Properties predicted by machine learning for possibly hypothetical materials (not simulated directly)

Compound  Symmetry  Case  Theory  Remark  Result
Nb2CS2/ML BiOI junction  -  -  ML-r2SCAN+rVV10  -  unrelaxed work of separation W_sep 0.26 J/m2
BaO12Pd2Sr7  #155  -  ML-r²SCAN  -  εs 15.1
YBiSe3  P21/m  Cr on Y's site  ML-r2SCAN+rVV10 with HSE06 band edges  further charges may be stable  (+1/0) CTL above the VBM 0.13 eV
SnGe5Si  Cc  -  ML-r²SCAN  -  heat of formation 0.04 eV/atom
Cu2Al2TeS3  C2  Zn on Al's site, in the growth that favours it most  ML-r2SCAN with HSE06 band edges  further charges may be stable  defect formation energy with EF halfway between the VBM and CBM 0.24 eV
glassy Si17P15.1O60.5N7.5  -  -  ML-r2SCAN+rVV10  a learned potential made the glass  elastic modulus 70 GPa
(10-10)-oriented chromic anhydride surface  #168  -  ML-r²SCAN  -  IP 8.67 eV
glassy Zn22Te18.7O59.3  -  -  ML-r²SCAN  a learned potential made the glass  dielectric constant κ (static) 15.9
F12Fr2I3Rb  #2  -  ML-r2SCAN+rVV10 and HSE06  -  ion-clamped dielectric constant 2.39
β-(InxGa1−x)2O3 (x = 0.25)/β-(AlxGa1−x)2O3 (x = 0.25) heterostructure (substrate: β-Al1.25Ga0.75O3(010))  -  -  an ML model of a dielectric-dependent hybrid + spin-orbit coupling  this method failed a lab check  band offset VBM(β-In0.5Ga1.5O3) − VBM(β-Al0.5Ga1.5O3) 0.06 eV
FeNiS7Y3  #9  -  ML-r²SCAN  -  mh 3.8 m_e
(100)-oriented GaLuO4Zn surface  #12  -  an ML model of the study of adsorption in HSE06+D4 (starting from r2SCAN's structures)  -  ΔE_ads of F (HSE06-D4) 2.29 eV